ML-r²SCAN predicts that amorphous germanium lead oxide (Pb/(Ge+Pb) = 0.12) (remark: a learned potential made the glass) has a static dielectric constant of 7.5.